Estimates, from a fitted model

# ML-estimated lattice constant a [ångströms]; ML-estimated formation enthalpy per atom [eV/atom]; ML-estimated bulk modulus K [GPa]; ML-estimated thermal conductivity κ [W/(m K)]; ML-estimated volume per atom [Å³]
SrMg2(SO4)3 (P63/m): 7.42 -2.34 55 2.50 12.2
Pb<sub>3</sub>Ta<sub>6</sub>Si<sub>4</sub>O<sub>23</sub> (P-62m, hexagonal): 8.43 -2.80 105 2.15 13.7
Fe<sub>2</sub>Si<sub>0.8</sub>Ge<sub>0.2</sub>O<sub>4</sub> (Fd-3m, cubic): 9.40 -2.11 186 3.57 10.1
BaV2O4 (Fd-3m): 8.50 -2.81 127 3.43 12.9
Ce<sub>21</sub>Mn<sub>8</sub>Bi<sub>7</sub>C<sub>12</sub> (Fm-3m, cubic): 11.72 -0.63 68 1.49 22
hexagonal ErCo0.97Sn0.03O3 (P63cm): 6.82 -2.68 199 3.92 10.6
MgMnSF (P4/nmm, tetragonal): 3.796 -2.09 74 3.70 14.8
NdMnSi<sub>3</sub> (P6<sub>3</sub>/mmc, hexagonal): 5.172 -0.56 103 7.8 16.9
KTlS<sub>2</sub> (R-3m, rhombohedral): 6.77 -0.77 25.4 1.03 26
HfAl<sub>0.68</sub>Zn<sub>2.32</sub> (Pm-3m, cubic): 4.589 -0.36 106 31.6 16.4
Sm4MgPt (F-43m): 13.91 -0.54 55 0.87 28
CaIn<sub>4</sub> (I4/mmm, tetragonal): 4.821 -0.32 41.3 22.1 27
Eu<sub>2</sub>In<sub>4</sub>Ni<sub>3</sub> (P-62m, hexagonal): 7.54 -0.43 68 17.8 21
MnCd (P4/nmm): 3.208 0.00 67 25.9 18.1
Na<sub>3</sub>TlF<sub>6</sub> (Fd-3, cubic): 8.85 -2.57 40.9 2.10 13.9
AgGa2AsTe2 (I-4m2): 4.361 -0.33 49.4 1.64 27
Na<sub>3</sub>ErSi<sub>2</sub>Se<sub>7</sub> (P6<sub>3</sub>/mcm, hexagonal): 10.82 -1.19 27.5 0.75 26
Nd<sub>0.7</sub>Y<sub>0.3</sub> (R-3m, rhombohedral): 3.937 -0.05 35.4 9.6 34
KTaSe<sub>2</sub> (P6<sub>3</sub>/mmc, hexagonal): 3.570 -1.12 69 3.41 22
Si<sub>12</sub>Ru<sub>4</sub>Te (Im-3, cubic): 7.24 -0.37 156 7.7 14.9
SmNdAl (I4/mmm, tetragonal): 5.712 -0.35 51 6.3 28
Na<sub>5</sub>V<sub>3</sub>SiO<sub>19</sub> (P6<sub>3</sub>, hexagonal): 8.48 -1.78 35.3 1.83 13.8
Te2MoS6 (P3m1): 6.94 -0.26 24.8 2.11 24
KSn<sub>2</sub>I<sub>5</sub> (I4/mcm, tetragonal): 8.38 -0.78 13.5 0.406 39
KVCl<sub>3</sub> (P6<sub>3</sub>/mmc, hexagonal): 6.68 -1.91 22.5 1.36 25
YNi<sub>2</sub>Ge<sub>2</sub> (I4/mmm, tetragonal): 4.024 -0.69 120 23.3 16.0
ErV<sub>6</sub>Ni<sub>3.6</sub>Sn<sub>2.4</sub> (P6/mmm, hexagonal): 6.64 -0.30 147 4.44 15.4
PrAs<sub>2</sub>Pd<sub>2</sub> (I4/mmm, tetragonal): 4.245 -0.92 100 18.5 18.6
Co<sub>2</sub>Au<sub>0.5</sub>Mn<sub>0.5</sub>Al (Fm-3m, cubic): 5.996 -0.32 191 37.8 12.6
V<sub>5</sub>P<sub>3</sub> (I4/mcm, tetragonal): 9.06 -0.86 191 9.2 12.9
Ca2PdC2 (P-3m1): 4.990 -0.36 67 4.55 18.2
Cs2LiLuCl6 (Fm-3m): 10.13 -2.48 23.8 0.77 28